A fitted model's guesses for materials that may not exist:

We ran ML-r2SCAN meta-GGA on the BaCuInP₂ (0 1 0) surface (P-1, triclinic) (from the bulk band edges) and found that its valence band maximum below the vacuum level is 3.51 eV. We ran ML-HSE06 hybrid DFT on the (110) surface of Na2InCrSe4 (P2/m) (from the bulk band edges) and found that its valence band maximum below the vacuum level is 5.37 eV.